Estimates for ideal, clean interfaces

Q: What does surrogate r²SCAN+rVV10 give for LaZn5(0001) on Ca4P2O(001) (remark: this method failed a lab check: work of separation)?
A: The W_sep is 1.3 J/m^2.

Q: What does surrogate r²SCAN+rVV10 give for Sr2GeSe4(010) on Ga7Te10(01-12)?
A: The W_sep is 0.6 J/m^2.

Q: What does surrogate r²SCAN+rVV10 give for Ca(001) in contact with MgWO4(−111) (remark: this method failed a lab check: a work of adhesion's change between two substrates)?
A: The W_sep is 1.6 J/m^2.

Task: estimate the surrogate r²SCAN+rVV10 result for La(001) in contact with CaMoO4(112) (remark: this method failed a lab check: a work of adhesion's change between two substrates).
Answer: W_sep 1.7 J/m^2

Q: What does surrogate r²SCAN+rVV10 give for hexagonal Co(0001) on NiSi2(111)?
A: The W_sep is 3.4 J/m^2.

Q: What does surrogate r²SCAN+rVV10 give for LaS(100) on V3B2(201)?
A: The W_sep is 2.1 J/m^2.

Q: What does surrogate r²SCAN+rVV10 give for Pd2Ge(11-21) on monoclinic MoO2(010)?
A: The W_sep is 1.1 J/m^2.

Task: estimate the surrogate r²SCAN+rVV10 result for MgS(100) on BaTe2(101).
Answer: W_sep 0.4 J/m^2

Q: What does surrogate r²SCAN+rVV10 give for ZrSiS(001) on ThOS(001) (remark: this method failed a lab check: work of separation)?
A: The W_sep is 0.3 J/m^2.

Q: What does surrogate r²SCAN+rVV10 give for P-3m1 Ta2C(01-11) on Fm-3m Pd(100)?
A: The W_sep is 4.4 J/m^2.

Q: What does surrogate r²SCAN+rVV10 give for MnPd(110) on CaMg2As2(10-11) (remark: this method failed a lab check: work of separation)?
A: The W_sep is 1.4 J/m^2.

Task: estimate the surrogate r²SCAN+rVV10 result for Na(110) on Y5Si3(10-10).
Answer: W_sep 1 J/m^2

Q: What does surrogate r²SCAN+rVV10 give for Fm-3m HfO2(111) on Immm Na2PtO2(011)?
A: The W_sep is 0.7 J/m^2.

Q: What does surrogate r²SCAN+rVV10 give for IrGe(011) on ScGe2(001)?
A: The W_sep is 2.3 J/m^2.

Task: estimate the surrogate r²SCAN+rVV10 result for FeAs2(010) on CuInSe2(103).
Answer: W_sep 0.9 J/m^2

Q: What does surrogate r²SCAN+rVV10 give for LiPd(10-10) on MgSiAs2(110) (remark: this method failed a lab check: work of separation)?
A: The W_sep is 2 J/m^2.

Q: What does surrogate r²SCAN+rVV10 give for Au(110) on Bi2OS2(001) (remark: this method failed a lab check: work of separation)?
A: The W_sep is 0.9 J/m^2.

Task: estimate the surrogate r²SCAN+rVV10 result for Ti3AlC(110) on Ir3Ge7(110).
Answer: W_sep 4 J/m^2

Task: estimate the surrogate r²SCAN+rVV10 result for SnNb2O6(001) on TlAgTe(001).
Answer: W_sep 0.4 J/m^2

Q: What does surrogate r²SCAN+rVV10 give for MgBr2(0001) on KLaO2(0001)?
A: The W_sep is 0.2 J/m^2.

Q: What does surrogate r²SCAN+rVV10 give for P63/mmc NiSb(10-10) on P4/nmm BiOCl(001) (remark: this method failed a lab check: work of separation)?
A: The W_sep is 0.2 J/m^2.

Q: What does surrogate r²SCAN+rVV10 give for Al(001) in contact with RuB2(210) (remark: this method has passed no lab check, and failed one on pairs that react)?
A: The W_sep is 2.8 J/m^2.

Q: What does surrogate r²SCAN+rVV10 give for Ni3N(10-11) on CoSn2(101)?
A: The W_sep is 3.4 J/m^2.

Task: estimate the surrogate r²SCAN+rVV10 result for Pmmn Cu3Ge(001) on P63mc CdBr2(0001) (remark: this method failed a lab check: work of separation).
Answer: W_sep 0.3 J/m^2

Q: What does surrogate r²SCAN+rVV10 give for KF(100) on InGaSb2(100) [zincblende (110)]?
A: The W_sep is 0.3 J/m^2.

Q: What does surrogate r²SCAN+rVV10 give for Hf3Al3C5(0001) on BaNbO3(111)?
A: The W_sep is 2.6 J/m^2.

Task: estimate the surrogate r²SCAN+rVV10 result for LuMg(111) on RbCl(110) (remark: this method failed a lab check: work of separation).
Answer: W_sep 0.6 J/m^2

Task: estimate the surrogate r²SCAN+rVV10 result for SrHg(110) on CdTe(110) (remark: this method failed a lab check: work of separation).
Answer: W_sep 1 J/m^2

Task: estimate the surrogate r²SCAN+rVV10 result for Cr(110) on MgRh2O4(110) (remark: this method failed a lab check: work of separation).
Answer: W_sep 4.1 J/m^2

Task: estimate the surrogate r²SCAN+rVV10 result for Cr3C(011) on Ni3B(011).
Answer: W_sep 6.3 J/m^2

Q: What does surrogate r²SCAN+rVV10 give for ZrTe2(0001) on tetragonal PbTiO3(100) (remark: this method failed a lab check: work of separation)?
A: The W_sep is 0.4 J/m^2.

Q: What does surrogate r²SCAN+rVV10 give for Im-3m Mo(100) on P6/mmm FeSn(20-21)?
A: The W_sep is 3.5 J/m^2.